ML-HSE gives tetragonal Th3O4Te2 [I4/mmm, No. 139] a predicted energy band gap of 1.62 eV.